Surrogate-model predictions

Formula	Theory	Remark	Work of separation [J/m2]
orthorhombic BaPbO3(001) with a cubic VN(100) overlayer	ML-predicted r2SCAN+rVV10	this method failed a lab check: work of separation	3.31
bcc Cr(100) with a tetragonal Ta4N5(100) overlayer	ML-predicted r2SCAN+rVV10	-	3.04
cubic TiRu(111) with a Heusler Co2MnSn(111) overlayer	ML-predicted r2SCAN+rVV10	-	5.39
tetragonal La2Pd2O5(100) with an orthorhombic PtF4(110) overlayer	ML-predicted r2SCAN+rVV10	-	2.39
rutile RuO2(110) with a tetragonal NbP(101) overlayer	ML-predicted r2SCAN+rVV10	-	2.8
Zr(0001) on TiN(110) (rock salt structure)	ML-predicted r2SCAN+rVV10	this method has passed no lab check, and failed one on pairs that react	4.22
tetragonal PdHg(111) with a cubic Pd16S7(110) overlayer	ML-predicted r2SCAN+rVV10	-	2.66
cubic CdS(100) with a cubic LaP(100) overlayer	ML-predicted r2SCAN+rVV10	-	1.16
Pmmm KAuO2(010) on I4/mmm Ba3In2O6(001)	ML-predicted r2SCAN+rVV10	-	0.3
P63/mmc V2GaC(10-10) on R3m GeTe(11-20)	ML-predicted r2SCAN+rVV10	this method failed a lab check: work of separation	1.27
hexagonal Ta4AlC3(0001) with an orthorhombic PdGe(111) overlayer	ML-predicted r2SCAN+rVV10	-	3.86
cubic TiPtGe(110) with a hexagonal WC(10-10) overlayer	ML-predicted r2SCAN+rVV10	this method failed a lab check: work of separation	3.77
Ba(110)/rock salt-structured HfN(110) stack	ML-predicted r2SCAN+rVV10	this method has passed no lab check, and failed one on pairs that react	2.14
P63/mmc Be(10-11) on P21212 Pd7Se4(110)	ML-predicted r2SCAN+rVV10	-	3.01
orthorhombic Ag2BaSnS4(001) with an orthorhombic FeAl6(111) overlayer	ML-predicted r2SCAN+rVV10	this method failed a lab check: work of separation	1.14
tetragonal SnO2(110) with a cubic Sc3InN(110) overlayer	ML-predicted r2SCAN+rVV10	this method failed a lab check: work of separation	2.8
orthorhombic ZnSiN2(010) with a monoclinic HfS3(001) overlayer	ML-predicted r2SCAN+rVV10	-	0.37
monoclinic MgWO4(010) with a rock-salt KI(110) overlayer	ML-predicted r2SCAN+rVV10	-	0.31
fluorite ThO2(111) with a cubic YSe(100) overlayer	ML-predicted r2SCAN+rVV10	this method failed a lab check: work of separation	0.64
Zn(0001)/antifluorite-structured Na2O(110) stack	ML-predicted r2SCAN+rVV10	this method failed a lab check: a work of adhesion's change between two substrates	1.12
orthorhombic Na2PtO2(001) with a rhombohedral CuGaO2(01-12) overlayer	ML-predicted r2SCAN+rVV10	-	0.81
P6422 TaSi2(0001) on Fm-3m Co(111)	ML-predicted r2SCAN+rVV10	-	4.53
Fm-3m Ag(111) on F-43m BeSe(111)A	ML-predicted r2SCAN+rVV10	this method failed a lab check: work of separation	0.77
trigonal Ta2C(0001) with a rock-salt NdSb(100) overlayer	ML-predicted r2SCAN+rVV10	-	2.45
hexagonal PrBr3(10-10) with a monoclinic BiSe2(10-1) overlayer	ML-predicted r2SCAN+rVV10	-	0.29
monoclinic Pt3Si(11-1) with a NaTl-type LiGa(111) overlayer	ML-predicted r2SCAN+rVV10	-	2.4
cubic YP(100) with an orthorhombic Ta5B6(010) overlayer	ML-predicted r2SCAN+rVV10	-	2.07
Fm-3m Pt(111) on I4/mmm Ca4P2O(001)	ML-predicted r2SCAN+rVV10	this method failed a lab check: work of separation	2.15
monoclinic NbSe3(001) with a hexagonal MnSb(10-10) overlayer	ML-predicted r2SCAN+rVV10	-	0.79
La(001) on Pb-ended PbTiO3(100) (tetragonal perovskite structure)	ML-predicted r2SCAN+rVV10	this method failed a lab check: a work of adhesion's change between two substrates	1.57
rhombohedral Ti8C5(01-12) with a monoclinic NbAs2(10-1) overlayer	ML-predicted r2SCAN+rVV10	-	2.44
cubic SrHg(100) with a fcc Au(111) overlayer	ML-predicted r2SCAN+rVV10	-	2.33